## gallium aluminum scandium titanium oxide glass (Ga$_{0.39}$Al$_{0.32}$Sc$_{0.2}$Ti$_{0.09}$O$_{1.545}$)
an ML model of a learned potential results
mass density (ρ): 3.79 g/cm³

## amorphous As86Mg14 oxide
an ML model of a learned potential results
mass density (ρ): 3.48 g/cm³

## amorphous Sb57Se43
an ML model of a learned potential results
mass density (ρ): 5.60 g/cm³

## SiScTiON glass (27.1 at.% Si, 9.7 at.% Sc, 1.9 at.% Ti, 38.6 at.% O and 22.7 at.% N)
an ML model of a learned potential results
mass density (ρ): 2.94 g/cm³

## amorphous Al49Ta31Si20 oxide
an ML model of a learned potential results
mass density (ρ): 4.34 g/cm³

## TiSe$_9$ glass
an ML model of a learned potential results
mass density (ρ): 4.09 g/cm³

## amorphous Mn42Si38Sr20 oxide
an ML model of a learned potential results
mass density (ρ): 3.40 g/cm³

## tantalum silicon magnesium oxide glass (Ta$_{0.59}$Si$_{0.33}$Mg$_{0.08}$O$_{2.215}$)
an ML model of a learned potential results
mass density (ρ): 5.17 g/cm³

## SiMgON glass (26.7 at.% Si, 14.4 at.% Mg, 41.2 at.% O and 17.7 at.% N)
an ML model of a learned potential results
mass density (ρ): 2.70 g/cm³

## Se-As-Ge-Ga glass (19 at.% As, 16 at.% Ge and 13 at.% Ga, balance Se)
an ML model of a learned potential results
mass density (ρ): 4.44 g/cm³

## amorphous Al oxynitride with 17% N
an ML model of a learned potential results
mass density (ρ): 2.98 g/cm³

## Ge$_3$Se$_2$ glass
an ML model of a learned potential results
mass density (ρ): 4.71 g/cm³

## amorphous Al53Si27Sc20 oxide
an ML model of a learned potential results
mass density (ρ): 2.87 g/cm³

## SiTaON glass (34.9 at.% Si, 1.8 at.% Ta, 41.1 at.% O and 22.1 at.% N)
an ML model of a learned potential results
mass density (ρ): 2.91 g/cm³

## Te-S-As-Se glass (31 at.% S, 15 at.% As and 15 at.% Se, balance Te)
an ML model of a learned potential results
mass density (ρ): 4.41 g/cm³

## Te-As-Ge-Ga-Se glass (22 at.% As, 13 at.% Ge, 11 at.% Ga and 6 at.% Se, balance Te)
an ML model of a learned potential results
mass density (ρ): 5.14 g/cm³

## TaYON glass (29.2 at.% Ta, 4 at.% Y, 42.8 at.% O and 24.1 at.% N)
an ML model of a learned potential results
mass density (ρ): 6.09 g/cm³

## amorphous As7Ga9Si84
an ML model of a learned potential results
mass density (ρ): 3.93 g/cm³

## aluminum silicon titanium oxide glass (Al$_{0.56}$Si$_{0.38}$Ti$_{0.06}$O$_{1.72}$)
an ML model of a learned potential results
mass density (ρ): 2.60 g/cm³

## amorphous Al72Si28 oxynitride with 24% N
an ML model of a learned potential results
mass density (ρ): 2.86 g/cm³

## S-Si-Sb glass (31 at.% Si and 8 at.% Sb, balance S)
an ML model of a learned potential results
mass density (ρ): 1.96 g/cm³

## amorphous As79Y13La8 oxide
an ML model of a learned potential results
mass density (ρ): 4.01 g/cm³

## amorphous Co41Ta36Si23 oxynitride with 8% N
an ML model of a learned potential results
mass density (ρ): 5.04 g/cm³

## amorphous La44Si34Al22 oxide
an ML model of a learned potential results
mass density (ρ): 4.44 g/cm³